Surrogate-model predictions for materials that may not exist:

formula & symmetry & functional & result \\
\hline
PbGa2Se2S2 & Cccm, orthorhombic & ML-r²SCAN+rVV10 & predicted bandgap 2.3 eV \\
Mg3FeCo2Au5 & R-3m, rhombohedral & ML-DFT-r2SCAN & electron-phonon resistivity at 300 K 16 μΩ-cm \\